Learned estimates of DFT results for possibly hypothetical materials

Br in Ni at 600 K was studied in ML-r2SCAN, where its free energy change per solute atom on segregation from the bulk to grain boundaries equals -1.27 eV.
Within ML-r2SCAN, Ir in Al at 750 K is found to have a free energy change per solute atom on segregation from the bulk to grain boundaries of -0.62 eV.
Ti solute in Rh at 700 K was studied in ML-r2SCAN, where its free energy change per solute atom on segregation from the bulk to grain boundaries equals -0.16 eV.
Within ML-r2SCAN, Sc solute in Co at 550 K is found to have a free energy change per solute atom on segregation from the bulk to grain boundaries of -0.81 eV.
K solute in Co at 550 K was studied in ML-r2SCAN, where its free energy change per solute atom on segregation from the bulk to grain boundaries equals -1.88 eV.
Within ML-r2SCAN, Br solute in Cu at 500 K is found to have a free energy change per solute atom on segregation from the bulk to grain boundaries of -1.15 eV.
Re in W at 900 K was studied in ML-r2SCAN, where its free energy change per solute atom on segregation from the bulk to grain boundaries equals -0.53 eV.
Within ML-r2SCAN, Cd in Al at 900 K is found to have a free energy change per solute atom on segregation from the bulk to grain boundaries of -0.37 eV.
Ta solute in Al at 450 K was studied in ML-r2SCAN, where its free energy change per solute atom on segregation from the bulk to grain boundaries equals -0.32 eV.
Br solute in Cu at 650 K was studied in ML-r2SCAN, where its free energy change per solute atom on segregation from the bulk to grain boundaries equals -1.13 eV.
I solute in Ag at 600 K was studied in ML-r2SCAN, where its free energy change per solute atom on segregation from the bulk to grain boundaries equals -0.63 eV.
Within ML-r2SCAN, N in Cu at 800 K is found to have a free energy change per solute atom on segregation from the bulk to grain boundaries of -0.57 eV.